Surrogate-model predictions

Formula & Symmetry & System & Theory & Result \\
\hline
beta-N4Si3 & - & interstitial nitrogen complexed with antimony substituting for silicon (N_i–Sb_Si) & ML-predicted DFT-HSE06 & binding energy (positive if they attract) (Sb_Si(+1) + N_i(-1) → Sb_Si–N_i(0)) 1.08 eV \\
β-Ga2O3 & C2/m & Mo on Ga's site next to Sb on Ga's site & surrogate DFT-HSE06 & binding energy (positive if they attract) (Mo_Ga(0) + Sb_Ga(+2) → Mo_Ga–Sb_Ga(+2)) 0.05 eV \\
monoclinic HfO2 & P2_1/c & nitrogen in an interstitial position complexed with barium substituting for hafnium (N_i–Ba_Hf) & surrogate DFT-HSE06 & binding energy (positive if they attract) (Ba_Hf(-2) + N_i(+2) → Ba_Hf–N_i(0)) 1.86 eV \\
CaF2 & Fm-3m & lithium in an interstitial position complexed with molybdenum substituting for calcium (Li_i–Mo_Ca) & estimated DFT-HSE06 & binding energy (positive if they attract) (Mo_Ca(-1) + Li_i(+1) → Mo_Ca–Li_i(0)) 1.02 eV \\
zinc-blende SeZn & F-43m & iron in an interstitial position complexed with copper in an interstitial position (Fe_i–Cu_i) & ML-DFT-HSE06 & binding energy (positive if they attract) (Cu_i(+1) + Fe_i(0) → Cu_i–Fe_i(+1)) 0.32 eV \\
α-quartz O2Si & P3_221 & interstitial silicon complexed with nitrogen in an interstitial position (Si_i–N_i) & ML-estimated DFT-HSE06 & binding energy (positive if they attract) (Fermi level at mid-gap) 5.14 eV \\
hexagonal GaN & - & iron in an interstitial position complexed with fluorine substituting for nitrogen (Fe_i–F_N) & ML-DFT-HSE06 & binding energy (positive if they attract) (Fermi level at the conduction band's bottom) 0.89 eV \\
wurtzite ZnO & P63mc & Be on Zn's site next to Na on Zn's site & ML-estimated DFT-HSE06 & binding energy (positive if they attract) (Be_Zn(+1) + Na_Zn(-1) → Be_Zn–Na_Zn(0)) 0.87 eV \\
bixbyite In2O3 & Ia-3 & vacancy of O next to interstitial Cl & ML-estimated DFT-HSE06 & binding energy (positive if they attract) (v_O(+2) + Cl_i(+1) → v_O–Cl_i(+3)) -0.42 eV \\
rutile GeO2 & P42/mnm & I on O's site next to interstitial Cl & surrogate DFT-HSE06 & binding energy (positive if they attract) (I_O(+1) + Cl_i(-1) → I_O–Cl_i(0)) 0.87 eV \\
zinc-blende Si0.5Ge0.5 & F-43m & tantalum substituting for silicon complexed with oxygen substituting for germanium (TaSi–OGe), compositionally ordered alloy & ML-DFT-HSE06 & binding energy (positive if they attract) (O_Ge(-1) + Ta_Si(0) → O_Ge–Ta_Si(-1)) 1.95 eV \\
zinc-blende CdTe & - & phosphorus substituting for tellurium complexed with germanium substituting for cadmium (PTe–GeCd) & surrogate DFT-HSE06 & binding energy (positive if they attract) (Ge_Cd(0) + P_Te(-1) → Ge_Cd–P_Te(-1)) 0.35 eV \\
zinc-blende GaP & F-43m & nitrogen in an interstitial position complexed with hafnium substituting for gallium (N_i–Hf_Ga) & surrogate DFT-HSE06 & binding energy (positive if they attract) (between neutral defects) 2.18 eV \\
diamond cubic Si & Fd-3m & interstitial Cu next to interstitial F & ML-DFT-HSE06 & binding energy (positive if they attract) (between neutral defects) 1.43 eV \\
ordered Hf0.5Zr0.5O2 & Pc & silicon substituting for hafnium complexed with lutetium substituting for zirconium (SiHf–LuZr), compositionally ordered alloy & estimated DFT-HSE06 & binding energy (positive if they attract) (Lu_Zr(-1) + Si_Hf(-2) → Lu_Zr–Si_Hf(-3)) -0.12 eV \\
zinc-blende AsGa & - & potassium substituting for gallium complexed with beryllium substituting for gallium (KGa–BeGa) & ML-estimated DFT-HSE06 & binding energy (positive if they attract) (Be_Ga(-1) + K_Ga(0) + h⁺ → Be_Ga–K_Ga(0)) 0.66 eV \\
4H-SiC & P63mc & P on C's site next to interstitial Mn & ML-predicted DFT-HSE06 & binding energy (positive if they attract) (P_C(+1) + Mn_i(+1) → P_C–Mn_i(+2)) -0.33 eV \\
h-BN & - & hydrogen in an interstitial position complexed with manganese substituting for boron (H_i–Mn_B) & surrogate DFT-HSE06 & binding energy (positive if they attract) (Mn_B(0) + H_i(+1) → Mn_B–H_i(+1)) 1.49 eV \\
wurtzite AlN & P6_3mc & calcium substituting for aluminum complexed with silver substituting for aluminum (CaAl–AgAl) & ML-predicted DFT-HSE06 & binding energy (positive if they attract) (Ag_Al(0) + Ca_Al(-1) → Ag_Al–Ca_Al(-1)) 0.38 eV \\
ZB InP & - & oxygen in an interstitial position complexed with a phosphorus vacancy defect (O_i–Vac_P) & ML-DFT-HSE06 & binding energy (positive if they attract) (v_P(+1) + O_i(0) → v_P–O_i(+1)) 1.2 eV \\
monoclinic ZrO2 & P21/c & vacancy of Zr next to interstitial Co & ML-predicted DFT-HSE06 & binding energy (positive if they attract) (v_Zr(-1) + Co_i(+2) → v_Zr–Co_i(+1)) 3.11 eV \\
rutile SnO2 & P42/mnm & Si on Sn's site next to interstitial F & ML-predicted DFT-HSE06 & binding energy (positive if they attract) (Si_Sn(0) + F_i(-1) → Si_Sn–F_i(-1)) 0.21 eV \\
diamond (C) & - & zirconium on a lattice site complexed with tin on a lattice site (ZrC–SnC) & surrogate DFT-HSE06 & binding energy (positive if they attract) (Sn_C(0) + Zr_C(+1) → Sn_C–Zr_C(+1)) 1.03 eV \\
GaInO4Zn & P2/m & aluminum substituting for indium complexed with aluminum substituting for gallium (AlIn–AlGa), compositionally ordered alloy & surrogate DFT-HSE06 & binding energy (positive if they attract) (between neutral defects) 0 eV \\
2H-S2W & - & molybdenum substituting for tungsten complexed with molybdenum substituting for tungsten (MoW–MoW) & ML-DFT-HSE06 & binding energy (positive if they attract) (Mo_W(0) + Mo_W(0) → Mo_W–Mo_W(0)) -0.17 eV \\
rutile (O2Ti) & - & chromium in an interstitial position complexed with nitrogen substituting for oxygen (Cr_i–N_O) & ML-DFT-HSE06 & binding energy (positive if they attract) (N_O(-1) + Cr_i(+2) → N_O–Cr_i(+1)) 0.46 eV \\
cubic O3Y2 & Ia-3 & zinc substituting for yttrium complexed with carbon substituting for oxygen (ZnY–CO) & ML-DFT-HSE06 & binding energy (positive if they attract) (C_O(+2) + Zn_Y(-1) → C_O–Zn_Y(+1)) 2.64 eV \\
2H-Se2W & - & potassium in an interstitial position complexed with a selenium vacancy defect (K_i–Vac_Se) & surrogate DFT-HSE06 & binding energy (positive if they attract) (between neutral defects) 1.15 eV \\
alpha-OSn & P4/nmm & interstitial oxygen complexed with beryllium substituting for tin (O_i–Be_Sn) & ML-predicted DFT-HSE06 & binding energy (positive if they attract) (Fermi level at the valence band's top) 0.82 eV \\
zinc-blende AlAs & - & aluminum vacancy defect complexed with hafnium substituting for aluminum (VAl–HfAl) & ML-estimated DFT-HSE06 & binding energy (positive if they attract) (between neutral defects) 1.94 eV \\
tetragonal SrTiO3 & I4/mcm & C on Ti's site next to La on Sr's site & estimated DFT-HSE06 & binding energy (positive if they attract) (C_Ti(0) + La_Sr(+1) → C_Ti–La_Sr(+1)) 0.03 eV \\
zircon-type HfO4Si & - & iron in an interstitial position complexed with yttrium substituting for hafnium (Fe_i–Y_Hf) & ML-predicted DFT-HSE06 & binding energy (positive if they attract) (between neutral defects) 4.5 eV \\